Estimates for ideal, clean interfaces

Tb (10-11) (P6_3/mmc)/ZrSi2 (021) (Cmcm) was studied in estimated r2SCAN+rVV10, where its interface separation energy equals 3 J/m^2.
Within estimated r2SCAN+rVV10, R-3 ZnPdF6(01-12) on Fm-3m ZrO2(110) is found to have an interface separation energy of 1.02 J/m^2.
Within estimated r2SCAN+rVV10, Ru (10-10) (P6_3/mmc)/YAg (110) (Pm-3m) is found to have an interface separation energy of 3.74 J/m^2.
ZrRh3 (100) (Pm-3m)/Pt2Si (112) (I4/mmm) was studied in estimated r2SCAN+rVV10, where its interface separation energy equals 4.06 J/m^2.